Estimated by a model fitted to DFT

| Compound | Functional | Remark | W_sep [J m-2] |
|---|---|---|---|
| cubic LaRh2 (111) covered by hexagonal Sm (0001) | ML-estimated r2SCAN+rVV10 | - | 2.55 |
| orthorhombic Ca2GeO4 (100) covered by tetragonal RuO2 (101) | ML-estimated r2SCAN+rVV10 | this method failed a lab check: work of separation | 0.69 |
| monoclinic TlAsS2 (001) covered by cubic NbO (100) | ML-estimated r2SCAN+rVV10 | this method failed a lab check: work of separation | 1.7 |
| orthorhombic Cu2MgSiSe4 (110) covered by trigonal IrGe4 (0001) | ML-estimated r2SCAN+rVV10 | this method failed a lab check: work of separation | 0.83 |